# Predictions of a model fitted to DFT (not first-principles results)

We ran ML-HSE06 hybrid DFT on amorphous silicon aluminum strontium oxynitride (Si<sub>0.56</sub>Al<sub>0.39</sub>Sr<sub>0.05</sub>O<sub>1.602</sub>N<sub>0.102</sub>) (remark: a learned potential made the glass) and found that its estimated gap with tail states is 5.03 eV. When Fe<sub>i</sub> in Ti<sub>2</sub>ON<sub>2</sub> (P1) is calculated with an ML model of the study of a defect (r2SCAN, against HSE06's band edges) (remark: further charges may be stable), the defect's formation energy in mid-gap, under the growth that favours it is 0.84 eV. When the (110) surface plane of CuNiTeO<sub>6</sub> (P4<sub>2</sub>nm) is calculated with ML-r2SCAN+U, the surface energy is 0.91 J/m2. When the NbTe<sub>3</sub> bilayer is calculated with ML-r2SCAN+rVV10 (remark: this method failed a lab check), the work of separation is 0.409 J/m².